| formula | symmetry | system | method | remark | result |
|---|---|---|---|---|---|
| NiMgF$_4$ | C2/c | calculated at 300 K | ML-r2SCAN+U | - | monoisotopic lattice thermal conductivity 7.9 W/m·K |
| I in Cu at 750 K | - | - | ML-r²SCAN | - | free energy change per solute atom on segregation from the bulk to grain boundaries -1.27 eV |
| SnMgAs$_2$ (100) | I-42d | - | ML-r²SCAN | - | surface energy 0.76 J/m² |
| In$_{0.0625}$Ga$_{0.9375}$Sb–Al$_{0.4375}$Ga$_{0.5625}$As$_{0.125}$Sb$_{0.875}$ heterointerface, (001) orientation, at the in-plane lattice constant of GaSb | - | - | ML-HSE06 + spin-orbit coupling | this method failed a lab check | valence band offset E$_v$(In$_{0.0625}$Ga$_{0.9375}$Sb) − E$_v$(Al$_{0.4375}$Ga$_{0.5625}$As$_{0.125}$Sb$_{0.875}$) 0.26 eV |
| W$_3$Bi$_4$O$_{15}$ | Ima2 | Si at the O position (Si$_{\mathrm{O}}$) | ML-r2SCAN with HSE06 band edges | further charges may be stable | transition level ε(-/0) measured from the VBM 2.74 eV |
| Ba$_{0.5}$Ca$_{0.5}$Zr$_{0.75}$Sn$_{0.25}$O$_3$–Ba$_{0.5}$Pb$_{0.5}$HfO$_3$ heterointerface, (001) orientation, at the in-plane lattice constant of LaAl$_{0.25}$Y$_{0.75}$O$_3$ | - | - | an ML model of a dielectric-dependent hybrid + spin-orbit coupling | this method failed a lab check | conduction band offset E$_c$(Ba$_{0.5}$Pb$_{0.5}$HfO$_3$) − E$_c$(Ba$_{0.5}$Ca$_{0.5}$Zr$_{0.75}$Sn$_{0.25}$O$_3$) -0.83 eV |
| SbPSe3 | P31 | - | ML-r2SCAN+rVV10 | - | modulus of rigidity (G) 10.6 GPa |
| amorphous Hf-Zr-Lu-O (cation ratio Hf:Zr:Lu = 51:38:11) | - | - | ML-r2SCAN with HSE06's shift | a learned potential made the glass; this method failed a lab check | predicted optical gap E$_{opt}$ from Tauc extrapolation 5.24 eV |
| Ga6Ni3Te4S8 | P-3m1 | temperature: 300 | ML-r2SCAN+rVV10 | - | r2SCAN-BTE orientationally averaged lattice thermal conductivity at 300 K in the isotopically pure limit 6.1 W/m·K |
| LiSr2In(CS2)4 | Pban | - | ML-r2SCANh | - | static dielectric constant κ 9.4 |
| InGaAs$_2$(110) covered by Be$_5$Au | - | - | ML-r2SCAN with HSE06 band edges | this method failed a lab check | n-SBH -0.17 eV |
| Cu$_2$Zr$_5$Se | P4/mmm | - | ML-r²SCAN | - | modulus of rigidity (G) 42.5 GPa |
| Ir$_2$Ca$_2$Se$_7$ | Fd-3m | - | ML-r²SCAN | - | predicted energy band gap 0.00 eV |
| 2L-CrAgP$_2$Se$_6$ | - | - | ML-r2SCAN+rVV10 | this method failed a lab check | work of adhesion 0.262 J/m² |
| Fm-3m GeTe(100) covered by Fm-3m K$_2$Te(110) | - | - | ML-r2SCAN+rVV10 | this method failed a lab check | interfacial work of separation 0.46 J/m² |
| MoTa$_2$Zr | Immm | - | ML-r²SCAN | - | plasma frequency ω$_p$ 5.80 eV |